Rough figures, taken from calculations and perturbed at random.

The short answer is that the approximate r2SCAN+rVV10 with HSE06 band edges valence band offset (ZrSe3 relative to Ag2BaSnSe4) for ZrSe3 (001) (P21/m) on Ag2BaSnSe4 (100) (I222) is about -0.74 eV.
Next is the Ti–vacancy pair moving on the Ta sublattice in Ta (Im-3m, No. 229, bcc), where approximate r2SCAN puts the Q_d at 3.52 eV.
Our approximate HSE06 + SOC estimate of the change in electron Schottky barrier height for Se for Si in plane 2 (site 2, with 2 Ti and 3 Si as neighbours) at a contact of amorphous Ti0.50Si0.50 on Si, sample 14 is about 0.4 eV.
The entry for Ta_i migration in Si2N2O (Cmc21, No. 36, orthorhombic, 2+ charge state, unpaired electrons: 3) records the approximate r2SCAN upper-bound estimate of the (1 0 0) in-plane migration energy barrier as 3.86 eV.
The approximate HSE06 functional places the pairing energy (neutral pair from neutral constituents, energy released on pairing) for interstitial H next to interstitial H in HfZrO4 (Pc, an ordered alloy) at about 2.93 eV.
With exchange and correlation described by approximate HSE06 + SOC, the valence band offset (Al0.25Ga0.75As0.0625Sb0.9375 relative to In0.75Ga0.25As) for Al0.25Ga0.75As0.0625Sb0.9375/In0.75Ga0.25As on GaSb(001) is 0.4 eV.
The metastable trap level E_t − E_v (3-/4-) for Ca on Hf's site next to Sr on Hf's site in monoclinic HfO2 (P21/c), according to approximate HSE06, is about 1.70 eV.
Based on approximate r2SCAN+rVV10, the work of separation (WoS) for Pt (111) (Fm-3m) on top of LaNi2 (111) (Fd-3m) is estimated at 4.56 J/m^2.
Turning to the interface of SrHfO3 with LaScO3 (substrate: BaZr0.5Ti0.5O3(001)) (remark: this method failed a lab check: barrier for electrons), the approximate dielectric-dependent hybrid + SOC conduction band offset (LaScO3 relative to SrHfO3) amounts to 0.32 eV.
With the approximate HSE06 functional, the pairing energy (neutral pair from neutral constituents, energy released on pairing) for the C-vacancy pair (C_Ga–v_N) in GaN (remark: C_Ga–v_N can rearrange into a lower defect) works out to 2.02 eV.
When 1L-ZrSSe/1L-WS2 (remark: this method failed a lab check: barrier for holes) is treated with approximate r2SCAN+rVV10 with HSE06 band edges, the valence band offset (WS2 relative to ZrSSe) is about 0.36 eV.
This section concerns In substituting for Ge at the interface between GaAs and the Ge(001) substrate (areal density 1.55 × 10¹⁴ cm⁻²), whose energy change on moving the impurity from bulk germanium to the interface in approximate r2SCAN is -0.67 eV.
